Estimates, from a fitted model

Recall: the ML-estimated lattice thermal conductivity of calcium nickel arsenide (Ca0.93Ni13.07As7) (P-6) is 4.7 W/(m K).
Property summary for samarium magnesium selenide (SmMg2Se2): ML-estimated lattice thermal conductivity κ_L, 5.1 W/(m K).
Caption: Ba2As4SiS10 unit cell. ML-estimated lattice thermal conductivity: 0.59 W m⁻¹ K⁻¹.